Rh3Au/a-ZrO2 stack, with 2 O/nm² at the interface by ML-DFT-r2SCAN (remark: a learned potential made the glass; this method failed a lab check) -> effective work function 5.15 eV
In0.5Ga0.5As–In0.25Al0.5625Ga0.1875As0.875Sb0.125 heterointerface, pseudomorphic on InAs0.25P0.75(001) by ML-HSE06 with spin–orbit coupling (remark: this method failed a lab check) -> electron barrier from the first layer into the second 0.62 eV
LaGeTe3 in P21/c, temperature: 300 by ML-DFT-r2SCAN -> mean lattice thermal conductivity with one isotope of each element at 300 K by the Boltzmann equation in r2SCAN 0.67 W/(m K)
ZnIn2Te4 in I-4, (100) surface plane, from the bulk band edges by ML-DFT-HSE06 -> ionization potential 6.05 eV
BaPbHfZrO6 in P63/m by ML-DFT-r2SCAN -> electronic permittivity 4.89
tetragonal MoSi2(001)/orthorhombic AlGaN2(010) [wurtzite (10-10)] by ML-r2SCAN+rVV10 with HSE06 band edges (remark: this method failed a lab check) -> electron barrier 1.56 eV
amorphous Zr65Si35 oxide by ML-r2SCAN+rVV10 (remark: a learned potential made the glass) -> formation energy -3.39 eV/atom
SnGeF8 in C2/m by ML-r2SCAN+rVV10 -> estimated band gap 4.61 eV
SrZrO3–SrSnO3 heterointerface, pseudomorphic on NdScO3(001) by an ML model of a dielectric-dependent hybrid with spin–orbit coupling (remark: this method failed a lab check) -> hole barrier from the first layer into the second 0.15 eV
amorphous 68CaO·32ZrO2 by ML-r2SCAN+rVV10 (remark: a learned potential made the glass) -> density 3.77 g/cm³
Ag4TiTe4 in I-42m by ML-r2SCAN+rVV10 -> estimated band gap 1.08 eV
fcc Ti, single manganese impurity atom by ML-DFT-r2SCAN -> heat of solution from its element -0.05 eV
NiTiMoO6 in P2/c by ML-r2SCAN+U -> hole mass 3.9 m_e
trigonal HfTe2(0001)/cubic AlP(110), coincidence cell 2 by ML-r2SCAN+rVV10 with HSE06 band edges (remark: this method failed a lab check) -> electron barrier 0.90 eV
Cr3Ga2Mo in Cmmm, (131) surface plane by ML-DFT-r2SCAN -> work function 4.59 eV
Fm-3m Rh(111) on Fm-3m NaCl(100), fit 2 by ML-r2SCAN+rVV10 (remark: this method failed a lab check) -> work of separation 0.55 J/m²